Properties predicted by machine learning for known or invented materials.

Task: estimate the ML-DFT-r2SCAN result for Bi and S on each other's sites in Sc3BiS4 (space group Pmn21) (charge: 0).
Answer: E_f (close antisite pair) 2.42 eV

Q: What does ML-DFT-r2SCAN give for In and Pb on each other's sites in Y3PtIn3Pb2 (space group P-62m) (charge: 0)?
A: The E_f (close antisite pair) is 0.26 eV.

Q: What does ML-DFT-r2SCAN give for the Ni–Pt exchange defect in cubic Ni7Pt (space group Fm-3m, cubic) (charge: 0)?
A: The E_f (close antisite pair) is -0.06 eV.

Task: estimate the ML-DFT-r2SCAN result for the Ta–Sn exchange defect in orthorhombic Ti3TaSn2 (space group Cmmm, orthorhombic) (charge: 0).
Answer: E_f (close antisite pair) 1.00 eV

Q: What does ML-DFT-r2SCAN give for Ta and V on each other's sites in TaVB (space group Pnma) (charge: 0)?
A: The E_f (close antisite pair) is 0.91 eV.

Task: estimate the ML-DFT-r2SCAN result for Al and Mg on each other's sites in MgNiAl4 (space group Pmma) (charge: 0).
Answer: E_f (close antisite pair) 0.76 eV

Q: What does ML-DFT-r2SCAN give for the Sr–As exchange defect in rhombohedral BaSrAs (space group R-3m, rhombohedral) (charge: 0)?
A: The E_f (close antisite pair) is 3.62 eV.

Q: What does ML-DFT-r2SCAN give for the Rh–Zr exchange defect in rhombohedral Zr3Pt8Rh (space group R3m, rhombohedral) (charge: 0)?
A: The E_f (close antisite pair) is 1.22 eV.

Q: What does ML-DFT-r2SCAN give for the B–Mo exchange defect in orthorhombic Mo3B3N (space group Cmcm, orthorhombic) (charge: 0)?
A: The E_f (close antisite pair) is 6.34 eV.

Task: estimate the ML-DFT-r2SCAN result for Ir and Ti on each other's sites in TiIr2 (space group I4/m) (charge: 0).
Answer: E_f (close antisite pair) 1.95 eV

Task: estimate the ML-DFT-r2SCAN result for Sn and Ti on each other's sites in Ti2SnS4 (space group C2/m) (charge: 0).
Answer: E_f (close antisite pair) 1.91 eV

Task: estimate the ML-DFT-r2SCAN result for the Sn–Si exchange defect in triclinic ordered TiSn0.125Si0.875 (space group P-1, triclinic) (charge: 0).
Answer: E_f (close antisite pair) 0.51 eV

Q: What does ML-DFT-r2SCAN give for the Ge–Th exchange defect in monoclinic Ge2ThO6 (space group C2/c, monoclinic) (charge: 0)?
A: The E_f (close antisite pair) is 3.51 eV.

Task: estimate the ML-DFT-r2SCAN result for H and N on each other's sites in C10H17N5O5 (space group P21) (charge: 0).
Answer: E_f (close antisite pair) 0.78 eV

Q: What does ML-DFT-r2SCAN give for the Be–Si exchange defect in monoclinic Be2Ga3Si2As6P (space group C2, monoclinic) (charge: 0)?
A: The E_f (close antisite pair) is 0.73 eV.

Task: estimate the ML-DFT-r2SCAN result for the Ca–B exchange defect in monoclinic Ca3B2N4 (space group C2/c, monoclinic) (charge: 0).
Answer: E_f (close antisite pair) 4.68 eV

Task: estimate the ML-DFT-r2SCAN result for the Ta–Al exchange defect in orthorhombic TaAlMn (space group Cmcm, orthorhombic) (charge: 0).
Answer: E_f (close antisite pair) 1.20 eV

Task: estimate the ML-r2SCAN+U result for Fe and Na on each other's sites in Na2FeF5 (space group C2/c) (charge: 0).
Answer: E_f (close antisite pair) 1.56 eV

Q: What does ML-r2SCAN+U give for the Zn–Mg exchange defect in trigonal ordered Mg0.5Zn0.5O (space group P-3, trigonal) (charge: 0)?
A: The E_f (close antisite pair) is 0.10 eV.

Q: What does ML-DFT-r2SCAN give for the Ge–Si exchange defect in orthorhombic ordered PtGe0.5Si0.5 (space group Pmn2_1, orthorhombic) (charge: 0)?
A: The E_f (close antisite pair) is 0.04 eV.

Q: What does ML-DFT-r2SCAN give for the Si–Pd exchange defect in tetragonal PdSiO4 (space group I4_1/amd, tetragonal) (charge: 0)?
A: The E_f (close antisite pair) is 3.86 eV.

Q: What does ML-DFT-r2SCAN give for Ir and Y on each other's sites in Y2IrO2 (space group I4/mmm) (charge: 0)?
A: The E_f (close antisite pair) is 7.55 eV.

Task: estimate the ML-DFT-r2SCAN result for Y and C on each other's sites in YRu2AlC (space group Cmcm) (charge: 0).
Answer: E_f (close antisite pair) 4.97 eV

Q: What does ML-r2SCAN+rVV10 give for the Cr–Au exchange defect in trigonal Mg2Cr6Pt6Au3S12 (space group P-31m, trigonal) (charge: 0)?
A: The E_f (close antisite pair) is 2.24 eV.

Task: estimate the ML-DFT-r2SCAN result for the Ir–Ge exchange defect in hexagonal ErIrGe (space group P-62m, hexagonal) (charge: 0).
Answer: E_f (close antisite pair) 1.99 eV

Q: What does ML-DFT-r2SCAN give for the Cu–Ru exchange defect in tetragonal Ce4RuCu3 (space group P4/mmm, tetragonal) (charge: 0)?
A: The E_f (close antisite pair) is -0.09 eV.

Task: estimate the ML-DFT-r2SCAN result for the Al–Zn exchange defect in monoclinic Co2Al3Zn3 (space group P2_1/c, monoclinic) (charge: 0).
Answer: E_f (close antisite pair) 0.13 eV

Q: What does ML-DFT-r2SCAN give for the Mg–Sn exchange defect in tetragonal magnesium tin nitride (space group I-42d, tetragonal) (charge: 0)?
A: The E_f (close antisite pair) is 1.36 eV.

Q: What does ML-DFT-r2SCAN give for Ta and Ti on each other's sites in Ti7TaN8 (space group Fm-3m) (charge: 0)?
A: The E_f (close antisite pair) is -0.07 eV.

Q: What does ML-DFT-r2SCAN give for the N–H exchange defect in triclinic C23H13Cl2NO (space group P-1, triclinic) (charge: 0)?
A: The E_f (close antisite pair) is 0.24 eV.

Task: estimate the ML-DFT-r2SCAN result for the La–In exchange defect in orthorhombic La3In2 (space group Immm, orthorhombic) (charge: 0).
Answer: E_f (close antisite pair) 1.33 eV

Q: What does ML-DFT-r2SCAN give for the La–S exchange defect in monoclinic K2LaBiS4 (space group P2/m, monoclinic) (charge: 0)?
A: The E_f (close antisite pair) is 7.00 eV.